Estimates, from a fitted model

For each compound: ML-estimated volume per atom [Å³]; ML-estimated Vickers hardness H_V [GPa]; ML-estimated temperature of fusion [kelvin]
Sn₄P₂.₆₂As₀.₀₃ 23.2 1.9 789
SbCrO₄F 12.47 7.4 1320
Cs₂LiBiCl₆ 30.3 0.74 830
Fe₄O₂₇Ta₆Y₃Yb 11.85 9 1906
K₂MoI₆ 38.6 0.78 755
Mn₂Si₃Se₃ 21.0 3.5 1292
BaGaAsO 22.5 5.0 1517
Ag₁.₈₂Hg₁.₁₈InSe₄ 26.8 0.9 1040
CeFeIn₅ 23.0 2.1 1217
NaFeCrTa2O11 14.21 5.8 1281
K₂GdNa₃O₄ 16.70 2.2 1352
Eu₂AlB₁₃H₁₀C₄O₂₉ 10.79 6.3 942
P6₃/mmc Ca₀.₃Cd₀.₇MnO₃ 10.67 10 1617
RbNa₃SO₅ 14.23 1.9 1087
Li₅LuW₄O₁₆ 11.77 5.6 1234
BaPdRuH₄ 12.29 3.4 930
KHf2Ge17 20.5 4.5 956
K₃RhBr₆ 32.5 0.71 784
HoSeHO5 11.97 3.9 1092
CuBr0.75Cl0.25 22.5 0.64 753
Nd₂CuH₄S₂O₁₂ 11.05 4.0 1012
KTaAs₂S₈ 24.7 1.4 894
Ho2ZnB4O10 9.59 12 1556
SSeBa2O8 15.29 1.7 1207
YbS₂O₄ 15.40 4.1 933
K₃Ga₃Ge₇O₂₀ 13.50 7.2 1482
Cu₂FeNbO₆ 11.28 7.3 1509
Ba₀.₈Ga₂Cu₀.₂Si₂O₈ 14.19 7.8 1767
Zn4OF6 11.38 3.6 1299
C2/c Mn₂H₂₀Pb₂Cl₁₀O₁₁ 13.85 1.0 482
BaSi₃PtO₉ 13.62 9 1524
Ca₂In₄Pd₃ 21.6 3.4 1195